Output of a DFT surrogate (not simulated directly)

[ML-r²SCAN] VCoRuRh [Pmmm]: ε2^inter(0.5 eV) = 88